Machine-learning estimates, not calculations

Task: estimate the ML-estimated r²SCAN+rVV10 result for rhombohedral Ga3PO7(11-20)/CaFe2O4-type SrIn2O4(001).
Answer: work of separation (WoS) 2.3 J m-2

Q: What does ML-estimated r²SCAN+rVV10 give for cubic BaMoO3(110)/hexagonal Mg(0001)?
A: The work of separation (WoS) is 1.3 J m-2.

Task: estimate the ML-estimated r²SCAN+rVV10 result for cubic TaIr3(110)/hexagonal MnAs(10-10).
Answer: work of separation (WoS) 3.7 J m-2

Task: estimate the ML-estimated r²SCAN+rVV10 result for Fd-3m YPt2(100) on F-43m GaAs(110) (remark: this method failed a lab check: work of separation).
Answer: work of separation (WoS) 1.9 J m-2

Q: What does ML-estimated r²SCAN+rVV10 give for F-43m LiZnP(110) on P63mc InN(11-20)?
A: The work of separation (WoS) is 1.1 J m-2.

Task: estimate the ML-estimated r²SCAN+rVV10 result for D88 Ti5Si3(0001)/L10 NbIr(101).
Answer: work of separation (WoS) 4.3 J m-2

Task: estimate the ML-estimated r²SCAN+rVV10 result for orthorhombic Zr2Se(010)/trigonal MgCl2(0001) (remark: this method failed a lab check: work of separation).
Answer: work of separation (WoS) 0.5 J m-2

Q: What does ML-estimated r²SCAN+rVV10 give for tetragonal NbAs(001)/hexagonal WN(0001)?
A: The work of separation (WoS) is 5.6 J m-2.

Q: What does ML-estimated r²SCAN+rVV10 give for orthorhombic Cs2S3(110)/PbFCl-type NdOCl(001)?
A: The work of separation (WoS) is 0.2 J m-2.

Task: estimate the ML-estimated r²SCAN+rVV10 result for Zr(0001) on PtCoO2(01−12) (delafossite structure) (remark: this method has passed no lab check, and failed one on pairs that react).
Answer: interfacial cleavage energy 4.4 J m-2

Task: estimate the ML-estimated r²SCAN+rVV10 result for Fm-3m Cu(110) on P21/m HfSe3(001) (remark: this method failed a lab check: work of separation).
Answer: work of separation (WoS) 1.3 J m-2

Q: What does ML-estimated r²SCAN+rVV10 give for fcc Pt(111)/post-perovskite CaPtO3(110) (remark: this method failed a lab check: work of separation)?
A: The work of separation (WoS) is 2.5 J m-2.

Q: What does ML-estimated r²SCAN+rVV10 give for Cr(110) on YTaO4(−111) (M′-fergusonite structure) (remark: this method failed a lab check: a work of adhesion's change between two substrates)?
A: The interfacial cleavage energy is 1.7 J m-2.

Q: What does ML-estimated r²SCAN+rVV10 give for tetragonal CuAlS2(110)/half-Heusler HoNiSb(110)?
A: The work of separation (WoS) is 1.2 J m-2.

Task: estimate the ML-estimated r²SCAN+rVV10 result for cubic CeO2(111)/trigonal Er2O2Se(0001).
Answer: work of separation (WoS) 2.1 J m-2

Q: What does ML-estimated r²SCAN+rVV10 give for orthorhombic AlGaN2(010) [wurtzite (10-10)]/orthorhombic K2PtS2(011)?
A: The work of separation (WoS) is 0.6 J m-2.

Q: What does ML-estimated r²SCAN+rVV10 give for cubic LaSe(100)/cubic YPd3(100)?
A: The work of separation (WoS) is 2.5 J m-2.

Task: estimate the ML-estimated r²SCAN+rVV10 result for Cd(0001) on VSi2(11−21) (C40 structure) (remark: this method has passed no lab check, and failed one on pairs that react).
Answer: interfacial cleavage energy 1.4 J m-2

Task: estimate the ML-estimated r²SCAN+rVV10 result for rhombohedral Y2C(0001)/stannite Cu2CdSnTe4(001) (remark: this method failed a lab check: work of separation).
Answer: work of separation (WoS) 2.1 J m-2

Task: estimate the ML-estimated r²SCAN+rVV10 result for Ir(001) deposited on Si-terminated FeSi-structured CoSi(111) (remark: this method has passed no lab check, and failed one on pairs that react).
Answer: interfacial cleavage energy 5 J m-2

Task: estimate the ML-estimated r²SCAN+rVV10 result for Fm-3m TaN(100) on P63/mmc Mg(10-10).
Answer: work of separation (WoS) 1.7 J m-2

Task: estimate the ML-estimated r²SCAN+rVV10 result for orthorhombic ZrSi(010)/face-centered cubic Ni(100).
Answer: work of separation (WoS) 4.1 J m-2

Task: estimate the ML-estimated r²SCAN+rVV10 result for monoclinic TaSe3(001)/tetragonal NbTe4(100).
Answer: work of separation (WoS) 0.3 J m-2

Q: What does ML-estimated r²SCAN+rVV10 give for L10 MnPt(110)/orthorhombic PtGe(001)?
A: The work of separation (WoS) is 2.8 J m-2.